According to ML-r2SCAN with HSE06 band edges, a native Sc interstitial in ScVO4 (scandium orthovanadate) (space group I41/a, no. 88) (remark: further charges may be stable) has a (+1/0) donor level above the valence band of 2.9 eV. At the ML-r2SCAN+rVV10 with HSE06 band edges level, tetragonal BaTe3(001) on top of trigonal Pd3P2S8(0001) shows a ΔEv (BaTe3 relative to Pd3P2S8) of 0.8 eV. At the ML-DFT (r2SCAN) level, W3Cr deposited on amorphous ZrO2 (remark: a learned potential made the glass; this method failed a lab check) shows an eWF of 4.0 eV. At the ML-r2SCAN+rVV10 level, YP4Te7 (space group P-3m1, no. 164) shows a ΔHf of -0.2 eV per atom. At the ML-DFT (r2SCAN) level, La4Ge8IrPtAu6 (space group P-1, no. 2) shows a Drude plasma frequency of 3.3 eV. According to ML-r2SCAN with HSE06's shift, amorphous Ge16Se68Te16 (remark: a learned potential made the glass; this method failed a lab check) has a predicted optical band gap (Tauc) of 1.3 eV. At the ML-DFT (r2SCAN) level, MnAgMo2 (space group Pmma, no. 51) shows a ΔHf of 0.1 eV per atom. According to ML-r2SCAN with hybrid band edges, 1L-WSe2 with an amorphous Sc0.8Ca0.2O1.97N0.22 overlayer (remark: a learned potential made the glass; this method failed a lab check) has an electron tunneling barrier of 1.8 eV. According to ML-DFT (r2SCAN), the (010) facet of AlNa2O2Cl (space group Cmc21, no. 36) has a γ_surf of 0.4 J/m². At the ML-r2SCAN with HSE06 band edges level, InAs(100) contacted by TiAl2 (remark: this method failed a lab check) shows an electron injection barrier of -0.5 eV. According to ML-r2SCAN+rVV10 and HSE06, CuInTeS5 (space group R3, no. 146) has an εs of 18. According to ML-HSE06 + spin-orbit coupling, GaAs0.25Sb0.75/In0.625Ga0.375P on InP(001) (remark: this method failed a lab check) has a ΔEc (In0.625Ga0.375P relative to GaAs0.25Sb0.75) of -0.2 eV. According to ML-hybrid DFT (HSE06), amorphous Ge21As23S56 (remark: a learned potential made the glass) has a predicted Eg excluding tail states of 2.7 eV. According to ML-DFT (r2SCAN), amorphous La0.68Sr0.21Ti0.11O0.58N0.58 (remark: a learned potential made the glass) has a static dielectric constant ε0 of 25. At the ML-r2SCAN+rVV10 level, a stack of two CaMgP2Se6 monolayers (remark: this method failed a lab check) shows a work of separation of 0.22 J/m². According to ML-DFT (r2SCAN), AuPd5Se2 (space group I4/mmm, no. 139) has a ρ(300 K) of 52 μΩ·cm. According to ML-r2SCAN+U, MnRb2F5 (space group P4/mmm, no. 123) has a predicted electronic band gap of 2.4 eV. According to ML-r2SCAN+rVV10, C8H9NO6 (space group Pc, no. 7) has a K0 of 20 GPa. According to ML-r2SCAN+D3, amorphous As33Te67 (remark: a learned potential made the glass) has a predicted Eg excluding tail states of 0.9 eV. At the ML-hybrid DFT (HSE06) level, Cu3NbO4 (space group P-1) shows an ion-clamped dielectric constant of 5.6. At the ML-r2SCAN+rVV10 level, a neutral vacant Ca site in In2Ca3Cl8 (space group R-3m, no. 166) (Ca-rich growth conditions) shows an E_f of 7.7 eV. According to ML-hybrid DFT (HSE06), amorphous Se27Te73 (remark: a learned potential made the glass) has a predicted Eg excluding tail states of 1.2 eV. According to ML-r2SCAN+rVV10, the (010) surface of NiCo3S4 (space group C2/m) has a work function of 5.3 eV. According to ML-r2SCAN+rVV10, LiHCO3 (lithium hydrogen carbonate) (space group R-3m, no. 166) has a hole effective mass mh* of 4 mₑ. At the ML-r2SCAN with hybrid band edges level, 1L-WSe2 with an amorphous Ta0.6Si0.4O2.3 overlayer (remark: a learned potential made the glass; this method failed a lab check) shows an electron tunneling barrier of 0.4 eV. At the ML-DFT (r2SCAN) level, Bi3Sr2KO9 (space group P-3m1, no. 164) shows a K0 of 126 GPa. At the ML-r2SCAN+rVV10 level, amorphous Si64Zn36 oxide (remark: a learned potential made the glass) shows a material density of 3.1 g cm⁻³. At the ML-DFT (r2SCAN) level, InGa3O6 (space group C2/c) shows a shear elastic modulus of 65 GPa. At the ML-DFT (r2SCAN) level, amorphous Si0.57Al0.22Na0.21O0.513N0.708 (remark: a learned potential made the glass) shows a static dielectric constant ε0 of 8. According to ML-r2SCAN+rVV10, the (10-10) surface of Ti2SnC (space group P63/mmc) has a work function of 4.0 eV. According to ML-r2SCAN+rVV10, CsCN5 (space group P21/c, no. 14) (T = 300 K) has an isotope-pure lattice thermal conductivity (LTC) of 0.9 W/m-K. According to ML-r2SCAN+rVV10, the (011) facet of SnMgSe2 (space group Pnma, no. 62) has an IP of 5.2 eV.